Surrogate-model predictions

estimated r²SCAN+rVV10 predicts that a Zn2SnO4(001) [spinel (100)]/Ba2PbO4(001) stack has a work of separation per unit area of 1.74 J m-2.
estimated r²SCAN+rVV10 predicts that C2 Ni5Ge3(110) on Pnma NiSi(011) has a work of separation per unit area of 3.33 J m-2.
estimated r²SCAN+rVV10 predicts that a Sc3InN(110)/WSi2(001) stack has a work of separation per unit area of 2.91 J m-2.
estimated r²SCAN+rVV10 predicts that P-31m PbSb2O6(10-12) on Pm-3m K3OI(100) has a work of separation per unit area of 1.77 J m-2.